Rough figures, taken from calculations and perturbed at random

bixbyite Y₂O₃, Beᵢ diffusion, q = +2 by approximate HSE → 3D migration energy barrier Em 2.14 eV
InGaZnO₄ [No. 10], nearest-neighbor Va_O–Li_Zn pair, ordered mixed crystal by approximate HSE → Eb (Fermi energy at mid-gap, energy released on pairing) 0.69 eV